# Learned estimates of DFT results for possibly hypothetical materials (not first-principles results)

| crystal | space group | system | functional | remark | result |
|---|---|---|---|---|---|
| Sr2Sn3Sb | Fmmm | - | ML-r2SCAN meta-GGA | - | plasma frequency 4.0 eV |
| Pb2ZrTiSi2O10 | P-1 | Fe on Zr's site | ML-r²SCAN with HSE06 band edges | further charges may be stable | ε(0/−1) − E_v 1.2 eV |
| SrPt4Si2 | P42/mnm | - | ML-r2SCAN meta-GGA | - | shear elastic modulus 57 GPa |
| Bi2SiSe3 | P-1 | - | ML-r²SCAN+rVV10 | - | shear elastic modulus 10 GPa |
| LaScMn3CuSn2Pd6 | C2/m | - | ML-r2SCAN meta-GGA | - | ΔE_f -0.6 eV per atom |
| La6Ir3Pd | P21/m | (2 0 -1) slab | ML-BEEF-vdW, on RPBE's structures | - | E_ads of OOH (BEEF-vdW) 1.5 eV |
| RbAlSi | Pnma | - | ML-HSEsol | - | predicted E_g 0.6 eV |
| LiGa2AsSe2 | I-4m2 | (1 1 6) slab, from the bulk band edges | ML-r2SCAN meta-GGA | - | E_vac − E_VBM 5.6 eV |
| In0.875Al0.125As0.25P0.75/In0.1875Al0.8125As0.6875Sb0.3125 heterojunction, strained to In0.5Al0.5As (001) | - | - | ML-HSE06 with spin–orbit coupling | this method failed a lab check | E_c(In0.1875Al0.8125As0.6875Sb0.3125) - E_c(In0.875Al0.125As0.25P0.75) 0.6 eV |
| SbAuSc2O6 | I4/mcm | - | ML-r²SCAN+rVV10 | - | ΔE_f -2.4 eV per atom |
| Y3Ga4Si4 | Immm | (0 0 1) slab | ML-r2SCAN meta-GGA | - | WF 4.3 eV |
| Pa2IrAl3 | P63/mmc | - | ML-r2SCAN meta-GGA | - | shear elastic modulus 79 GPa |